Estimates for ideal, clean interfaces

{"compound": "NaMgAs(001) (P4/nmm)/Ag2BaGeS4(001) (I-42m) junction", "method": "ML-predicted r2SCAN+rVV10", "work of separation [J/m²]": 0.46}
{"compound": "In(101) on HfSi2(101) (C49 structure)", "method": "ML-predicted r2SCAN+rVV10", "remark": "this method has passed no lab check, and failed one on pairs that react", "work of separation [J/m²]": 1.47}